Properties predicted by machine learning for possibly hypothetical materials (not simulated directly)

Task: estimate the ML-r2SCAN with HSE06 band edges result for a NbGe2/ZnSe(110) Schottky contact (remark: this method failed a lab check).
Answer: barrier height ΦBn 1.06 eV

Q: What does ML-HSE06 give for a C substitutional on Bi in Ti2Ni2AlBi (I-42d, tetragonal) (remark: further charges may be stable)?
A: The transition level ε(+1/0) measured from the VBM is 0.27 eV.

Task: estimate the ML-HSE06 result for Ca6Co2NIn (P21/c, monoclinic).
Answer: predicted bandgap 0.00 eV

Task: estimate the ML-HSE06 result for ZnSO3 (Pnma, orthorhombic).
Answer: predicted bandgap 5.57 eV

Q: What does ML-HSE06 give for Sr2SnAsN(10-1) (P21/m, monoclinic) (from the bulk band edges)?
A: The VBM depth below vacuum is 3.58 eV.

Q: What does ML-PBEsol give for Ho2RuB6 (Pbam, orthorhombic)?
A: The bulk modulus K is 217 GPa.

Q: What does ML-r2SCAN+rVV10 with HSE06 band edges give for hexagonal NbN(10-11)/tetragonal SnO(001) (remark: this method failed a lab check)?
A: The barrier height ΦBn is -0.20 eV.

Task: estimate the ML-r2SCAN result for CuGaO (I4/mmm, tetragonal) (remark: without LO-TO splitting).
Answer: highest Γ-point phonon frequency 624 cm-1

Q: What does ML-r2SCAN with hybrid band edges give for the a-Hf0.9P0.1O2.05/Si3Ge insulator-semiconductor interface (remark: a learned potential made the glass; this method failed a lab check)?
A: The conduction-band offset ΔEc (Hf0.9P0.1O2.05 relative to Si3Ge) is 2.01 eV.

Q: What does ML-r2SCAN give for Sr3Ga6Si2AsN6 (R-3m)?
A: The modulus of rigidity (G) is 67 GPa.

Q: What does an ML model of a dielectric-dependent hybrid+SOC give for the interface of PbSn0.75Zr0.25O3 with Pb0.5Ba0.5SnO3, coherently strained to (001)-oriented BaSnO3 (remark: this method failed a lab check)?
A: The valence band lineup (PbZr0.25Sn0.75O3 measured from Ba0.5Pb0.5SnO3) is 0.61 eV.

Task: estimate the ML-r2SCAN+rVV10 result for TmAgSe2 (P-421m, tetragonal) (at 300 K).
Answer: lattice contribution to thermal conductivity in the isotopically pure limit 1.44 W/(m K)

Task: estimate the ML-r2SCAN+rVV10 with HSE06 band edges result for monolayer TiS3 on Ru(11-20) (remark: this method failed a lab check).
Answer: barrier height ΦBn 0.08 eV

Q: What does ML-r2SCAN give for KBi5Se8(40-1) (C2/m, monoclinic)?
A: The surface formation energy is 0.23 J m⁻².

Q: What does ML-r2SCAN+rVV10 give for B-terminated Mo2B(001) (CuAl2 structure) with a Sr(001) overlayer (remark: this method failed a lab check)?
A: The ideal work of separation is 1.95 J m⁻².

Task: estimate the ML-r2SCAN result for TiPtZn (Cmcm, orthorhombic).
Answer: intraband plasma frequency 3.60 eV